* rhombohedral Sn(SeO3)2(0001) slab in R-3: ML-r2SCAN+rVV10 IP 6.36 eV
* orthorhombic Be2OTe(001) slab in Pmmn: ML-r2SCAN IP 5.21 eV